Estimated by a model fitted to DFT

formula  method  remark  work of separation [J m⁻²]
rhombohedral KErS2(0001) with a monoclinic TaSe3(001) overlayer  ML-r2SCAN+rVV10  this method failed a lab check: work of separation  0.37
β-Li3Sb(100) with a trigonal BaMg2Sb2(10-11) overlayer  ML-r2SCAN+rVV10  -  0.95
cubic CaSe(100) with a cubic HfN(100) overlayer  ML-r2SCAN+rVV10  this method failed a lab check: work of separation  0.69
Ta(110) deposited on NbO(110)  ML-r2SCAN+rVV10  this method has passed no lab check, and failed one on pairs that react  3.89